formula  space group  system  method  remark  valence band maximum below the vacuum level [eV]
K2CrO4  Pnma  (100) surface, from the bulk band edges  ML-r²SCAN  -  6.1
BrCMgO3Rb  P-62m, no. 189  (10-10) face, from the bulk band edges  ML-r²SCAN  -  6.6
Fe2WO6  C2/c  (001) surface, from the bulk band edges  ML-HSE06  -  8.3
Dy2HfS5  Pnma  (001) surface, from the bulk band edges  ML-HSE06  4f levels left out  6.7